Surrogate-model predictions

[ML-predicted r2SCAN+rVV10] Ga₂Te₅(100) on RbSmS₂(0001): work of separation = 0.31 J/m²
[ML-predicted r2SCAN+rVV10] YMg(110) on Fe(100): work of separation = 3.14 J/m²
[ML-predicted r2SCAN+rVV10] TaN(112̄0) (P6̄2m) on Ba₂ZnO₃(001) (remark: this method failed a lab check: work of separation): work of separation = 1.89 J/m²
[ML-predicted r2SCAN+rVV10] Pd(001) on V-ended V2AlC(0001) (211 MAX structure) (remark: this method has passed no lab check, and failed one on pairs that react): work of separation = 5.22 J/m²
[ML-predicted r2SCAN+rVV10] Fm-3m LiI(110) on P63/mmc SrCuAs(10-10): work of separation = 0.57 J/m²
[ML-predicted r2SCAN+rVV10] InBi(001) on TiAl₃(101): work of separation = 1.39 J/m²
[ML-predicted r2SCAN+rVV10] SrGa₂Te₄(010) on InF₃(101̄1): work of separation = 0.77 J/m²
[ML-predicted r2SCAN+rVV10] Pnnm RuSb2(010) on F-43m GaSb(100): work of separation = 1.19 J/m²